Rough figures, taken from calculations and perturbed at random

Calculations on substitutional Cl on the C site in 4H-SiC with approximate HSE06 yield a trap level Et − Ev (+/0) of 2.55 eV. With approximate HSE06, we obtain for a complex of interstitial H and substitutional W on the Hf site in ordered Hf0.5Zr0.5O2 in Pc (an ordered alloy) a trap level Et − Ev (2+/+) of 3.46 eV.